Surrogate-model predictions for materials that may not exist:

[ML-r2SCAN+U and HSE06] cubic ZnCoFe4O8 (F-43m): ε_ionic = 10.2